ML-r2SCAN with HSE06 band edges predicts that Li on In's site in In7AlAs8 [F-43m] (in the growth that favours it most) (remark: further charges may be stable) has a midgap formation energy of 1.49 eV. an ML model of the study of a defect (r2SCAN+rVV10, against HSE06's band edges) predicts that Se_Al in copper indium aluminum telluride Cu₂InAlTe₄ [#82] (remark: further charges may be stable) has a defect formation energy at mid-gap under the most favorable growth conditions of 1.82 eV. ML-r2SCAN+rVV10 with HSE06 band edges gives Se_As in RbGe₃As₃ [#62] (under the most favorable growth conditions for the defect) (remark: further charges may be stable) a midgap formation energy of 1.15 eV. an ML model of the study of a defect (r2SCAN, against HSE06's band edges) predicts that Mn on Si's site in SiC [P63mc] (remark: further charges may be stable) has a defect formation energy at mid-gap under the most favorable growth conditions of 2.44 eV. ML-r2SCAN with HSE06 band edges predicts that Naᵢ in PrZnAsO [#129] (under the most favorable growth conditions for the defect) (remark: further charges may be stable) has a midgap formation energy of 1.93 eV. ML-r2SCAN+rVV10 with HSE06 band edges gives Sᵢ in Gd₂OS₂ [#129] (under the most favorable growth conditions for the defect) (remark: further charges may be stable) a midgap formation energy of 2.14 eV. an ML model of the study of a defect (r2SCAN, against HSE06's band edges) predicts that V_Ta in scandium tantalum oxide ScTaO₄ [#2] (remark: further charges may be stable) has a defect formation energy at mid-gap under the most favorable growth conditions of 5.26 eV. ML-r2SCAN with HSE06 band edges gives Mo-site vanadium in Fr₂MoOCl₅ [#107] (under the most favorable growth conditions for the defect) (remark: further charges may be stable) a midgap formation energy of 1.24 eV. ML-r2SCAN with HSE06 band edges predicts that Gd on Hf's site in BaHfN2 [P4/nmm] (in the growth that favours it most) (remark: further charges may be stable) has a midgap formation energy of 0.80 eV. an ML model of the study of a defect (r2SCAN+rVV10, against HSE06's band edges) predicts that La on Hg's site in HgZn3Se4 [Pmn21] (remark: further charges may be stable) has a defect formation energy at mid-gap under the most favorable growth conditions of 1.51 eV. ML-r2SCAN+rVV10 with HSE06 band edges predicts that Bi_Sn in chalcopyrite ZnSnSb₂ (under the most favorable growth conditions for the defect) (remark: further charges may be stable) has a midgap formation energy of 1.01 eV. ML-r2SCAN with HSE06 band edges gives Dy on Ca's site in CaB4O7 [Pmn21] (in the growth that favours it most) (remark: further charges may be stable) a midgap formation energy of 0.84 eV. ML-r2SCAN with HSE06 band edges predicts that interstitial N in BN [F-43m] (in the growth that favours it most) (remark: further charges may be stable) has a midgap formation energy of 8.67 eV. ML-r2SCAN with HSE06 band edges predicts that Cu vacancy in Cu5ZnGe6O18 [P2/m] (in the growth that favours it most) (remark: further charges may be stable) has a midgap formation energy of 1.99 eV. ML-r2SCAN+rVV10 with HSE06 band edges gives Fᵢ in calcium lanthanum silver telluride CaLaAgTe₃ [#11] (under the most favorable growth conditions for the defect) (remark: further charges may be stable) a midgap formation energy of 1.49 eV. an ML model of the study of a defect (r2SCAN, against HSE06's band edges, with one trapped carrier's self-interaction removed) predicts that Fe on Mg's site in MgS [Fm-3m] (remark: further charges may be stable) has a defect formation energy at mid-gap under the most favorable growth conditions of 0.59 eV.